Machine-learning estimates, not calculations

Q: What does ML-predicted HSE06 give for the complex formed by As incorporated on the Ge sublattice and an O interstitial in zincblende SiGe (F-43m) (ordered alloy phase)?
A: The binding energy Eb (positive = bound) for neutral defects is 0.15 eV.

Q: What does estimated HSE06 give for the complex formed by Ga incorporated on the Zr sublattice and Zn incorporated on the Zr sublattice in monoclinic ZrO₂ (remark: shallow levels aren't counted)?
A: The transition level ε(0/-) measured from the VBM is 1 eV.

Q: What does ML-estimated HSE06 give for the complex formed by Fe incorporated on the Al sublattice and an Al vacancy in α-Al₂O₃ (remark: shallow levels aren't counted)?
A: The transition level ε(3-/4-) measured from the VBM is 5.61 eV.

Task: estimate the estimated HSE06 result for the complex formed by Lu incorporated on the Hf sublattice and Mo incorporated on the Hf sublattice in baddeleyite-type HfO₂ (remark: shallow levels aren't counted).
Answer: transition level ε(+/0) measured from the VBM 2.82 eV

Task: estimate the ML-estimated HSE06 result for diffusion of the As_{N}-V_{N} complex in wurtzite GaN (P6₃mc) (q=-1).
Answer: migration barrier 4.51 eV

Q: What does surrogate HSE06 give for the complex formed by Y incorporated on the Ga sublattice and a Ga vacancy in monoclinic Ga₂O₃ (remark: shallow levels aren't counted)?
A: The transition level ε(+/0) measured from the VBM is 1.16 eV.

Task: estimate the surrogate HSE06 result for the complex formed by Se incorporated on the O sublattice and W incorporated on the Sn sublattice in rutile SnO₂ (P4₂/mnm).
Answer: binding energy Eb (positive = bound) for EF = Ev + Eg/2 0.18 eV

Task: estimate the ML-r2SCAN result for interstitial Te (Teᵢ) diffusion in wurtzite AlN (P6₃mc) (q=+2).
Answer: migration barrier 1.55 eV

Task: estimate the surrogate HSE06 result for the complex formed by a substitutional Al dopant and a lattice vacancy in Si-I (remark: shallow levels aren't counted).
Answer: transition level ε(+/0) measured from the VBM 0.21 eV

Q: What does ML-r2SCAN give for Mn migration by the interstitial mechanism in InGaZnO4 (P2/m) (ordered crystalline, charge 0)?
A: The migration barrier is 0.38 eV.

Task: estimate the ML-estimated HSE06 result for the complex formed by Cl incorporated on the O sublattice and Nb incorporated on the Ge sublattice in hexagonal GeO₂ (remark: shallow levels aren't counted).
Answer: transition level ε(+/0) measured from the VBM 4.97 eV

Q: What does estimated HSE06 give for the complex formed by Ga incorporated on the S sublattice and Ge incorporated on the W sublattice in 2H-WS₂ (remark: shallow levels aren't counted)?
A: The transition level ε(+/0) measured down from the CBM is 1.48 eV.

Task: estimate the estimated HSE06 result for Mo on In's site next to Nb on In's site in bixbyite In2O3 (Ia-3).
Answer: binding energy Eb (positive = bound) for (Mo_{In}–Nb_{In})⁵⁺ formed from Mo_{In}³⁺ + Nb_{In}²⁺ -1.69 eV

Task: estimate the ML-estimated HSE06 result for Zr on Zn's site next to interstitial Mn in ZnTe (F-43m).
Answer: binding energy Eb (positive = bound) for p-type limit, EF = Ev -0.75 eV

Task: estimate the ML-r2SCAN result for Nb migration by the interstitial mechanism in BN (F-43m) (zinc-blende, charge +3).
Answer: migration barrier 2.09 eV

Task: estimate the ML-estimated HSE06 result for Zn on Hf's site next to interstitial Na in HfZrO4 (Pc) (an ordered alloy).
Answer: binding energy Eb (positive = bound) for neutral defects 5.2 eV

Q: What does estimated HSE06 give for the complex formed by Ge incorporated on the Al sublattice and Mo incorporated on the La sublattice in rhombohedral perovskite LaAlO₃?
A: The binding energy Eb (positive = bound) for (Ge_{Al}–Mo_{La})³⁻ formed from Ge_{Al}⁰ + Mo_{La}²⁻ + e⁻ is 0.52 eV.

Q: What does ML-predicted HSE06 give for the complex formed by W incorporated on the Al sublattice and an As vacancy in zincblende AlAs (F-43m) (remark: shallow levels aren't counted)?
A: The transition level ε(3+/2+) measured down from the CBM is 2.01 eV.

Task: estimate the estimated HSE06 result for the complex formed by Cl incorporated on the C sublattice and Cl incorporated on the C sublattice in 4H-SiC.
Answer: binding energy Eb (positive = bound) for (Cl_{C}–Cl_{C})⁺ formed from Cl_{C}⁰ + Cl_{C}⁺ 1.04 eV

Task: estimate the surrogate r2SCAN result for interstitial I (Iᵢ) diffusion in β-Si₃N₄ (P6₃/m) (q=+1).
Answer: migration barrier 0.22 eV

Task: estimate the ML-predicted r2SCAN result for interstitial Ta (Taᵢ) diffusion in zincblende ZnS (F-43m) (q=+5).
Answer: migration barrier 2.16 eV

Q: What does estimated HSE06 give for B on Ca's site next to Sn on Ca's site in CaF2 (Fm-3m)?
A: The binding energy Eb (positive = bound) for (B_{Ca}–Sn_{Ca})³⁻ formed from B_{Ca}⁻ + Sn_{Ca}²⁻ is 1.36 eV.

Task: estimate the surrogate HSE06 result for the complex formed by Ti incorporated on the In sublattice and Y incorporated on the In sublattice in CuAu-I ordered InGaAs₂ (ordered alloy phase).
Answer: binding energy Eb (positive = bound) for p-type limit, EF = Ev 0.02 eV

Q: What does ML-estimated HSE06 give for interstitial Hf (Hfᵢ) diffusion in diamond-cubic Ge (Fd-3m) (q=+1)?
A: The migration barrier is 1.74 eV.